Surrogate-model predictions for known or invented materials

ML-DFT (r2SCAN) run on MgAg7Zn4 (P-3m1) finished: modulus of rigidity (G) = 25 GPa
ML-r2SCAN with HSE06 band edges run on CrCsO2 (P2/m, no. 10), O vacancy defect (Vac(O)) (remark: further charges may be stable) finished: charge-state transition level (-/0) referenced to the VBM = 2.8 eV
ML-DFT (r2SCAN) run on BiRuSiTc (F-43m, no. 216) finished: modulus of rigidity (G) = 55 GPa
ML-r2SCAN+rVV10 with HSE06 band edges run on SrO(100) [Fm-3m]/Si(111) [Fd-3m] junction, coincidence cell 2 finished: barrier height for holes going from SrO to Si = -3.0 eV